# Properties predicted by machine learning for materials that may not exist (not first-principles results)

Crystal, Space group, Functional, Result
Li3CaGa2, C2/m, ML-r²SCAN, interband imaginary permittivity ε″ at 3 eV 7.25
Zn5Ag10Au4, P-1, ML-r²SCAN, solar energy absorption of an opaque layer 17.4 %
Ca2Mn2Sn2C, C2/m, ML-r²SCAN, magnetic moment 0.000 μB per atom
K2ZnSi2O6, C2221, ML-HSE, electronic part of the polarisability (αel) 12.3 Å³ per formula unit